Values estimated by a neural network for real and hypothetical materials.

IrRhH6 [P4/mmm] by ML-r²SCAN -> logarithmic derivative of the magnetic moment with respect to volume 1.56
tetragonal CdHgTe2 [No. 115] by ML-r²SCAN -> hole eff. mass (c direction) 0.55 m0
C10H13BrN2O4 [P21] by ML-r2SCAN + SOC -> valence-band spin-splitting strength αv 0.1000 eV Å
In0.5625Ga0.4375As/In0.75Al0.25As0.75Sb0.25 on InP(001) by ML-HSE06 + SOC -> predicted band gap of In0.5625Ga0.4375As 0.60 eV